Estimates, from a fitted model

# ML-estimated static dielectric constant; ML-estimated shear modulus μ [GPa]; ML-estimated band gap [eV]; ML-estimated heat of formation [eV/atom]
Mn2S3O8 = 7.5, 20.5, 4.59, -1.6
Rb0.1Li8.9Ga3P8O29 (P-3c1) = 6.5, 35.4, 6.81, -2.6
Mg2Zr3Mn4Nb6O27 = 22.9, 69, 2.53, -3.0
Gd3TaH10Mo4O20 = 11.2, 38.7, 3.01, -2.1
AgBiMoSO8 = 21.0, 25.0, 2.83, -1.5
Ba9Zn3GeC6O22 = 10.9, 29.3, 4.49, -2.4
GdHfNO6 = 14.3, 44.9, 4.33, -2.5
Sr3MnNb2O9 (P-3m1) = 41.6, 73, 2.46, -3.1